# Output of a DFT surrogate for known or invented materials (not calculations)

We ran ML-r2SCAN on AgCaTe₃Y (P2₁/m) (300 K) and found that its isotopically pure lattice thermal conductivity is 1.10 W/(m K).

When AlO₄Pu (P2₁/c) (300 K) is calculated with ML-r2SCAN+U, the isotopically pure lattice thermal conductivity is 10.0 W/(m K).